## single-layer platinum ditelluride on an indium(101) electrode
ML-r2SCAN+rVV10 with HSE06 band edges results
remark: this method failed a lab check
n-type Schottky barrier height: 0.60 eV

## trinickel boride/6H-SiC(0001) interface
ML-r2SCAN with HSE06 band edges results
remark: this method failed a lab check
n-type Schottky barrier height: 1.16 eV

## In0.125Al0.125Ga0.75As0.375P0.625–In0.4375Ga0.5625As0.5P0.5 heterointerface, (001) orientation, at the in-plane lattice constant of GaAs
ML-HSE06 + spin-orbit coupling results
remark: this method failed a lab check
VBO (In0.125Al0.125Ga0.75As0.375P0.625 relative to In0.4375Ga0.5625As0.5P0.5): -0.15 eV

## CrSiS3 (R-3, #148)
ML-r2SCAN and r2SCAN+rVV10 results
total (electronic + ionic) dielectric constant: 9.1

## SrLaAuZn (P4mm, #99)
ML-r2SCAN results
E_f: -0.53 eV atom⁻¹

## Cu3BeS4 (I-42m)
ML-r2SCAN results
predicted VBM–CBM gap: 0.00 eV

## amorphous germanium-antimony-selenium (11 at.% Ge, 22 at.% Sb and 67 at.% Se)
ML-r2SCAN+D3 results
remark: a learned potential made the glass
energy of formation (E_form): -0.15 eV atom⁻¹

## film of Os3Mo on hafnium oxide
ML-r2SCAN results
remark: a learned potential made the glass
work of separation W_sep without relaxation: 2.53 J m⁻²

## LaNb3As (P4/nmm), (001) surface
ML-r2SCAN+rVV10 results
surface energy γ: 0.76 J m⁻²

## Rb3InOS2 (C2/m), neutral In vacancy, In-rich
ML-r2SCAN results
E_form: 4.61 eV

## AlBRu2SeN (Pnma)
ML-r2SCAN results
bulk modulus K: 182 GPa

## NaCaSnCl5 (P1, #1)
ML-r2SCAN+rVV10 results
electron effective mass m*: 1.23 m₀